Sn2InNi2RhLa3 in #38; ML-DFT-r2SCAN; absorption cross section per particle volume (C_abs/V) for a small sphere immersed in water, 700 to 1350 nm: 4.85 μm²/μm³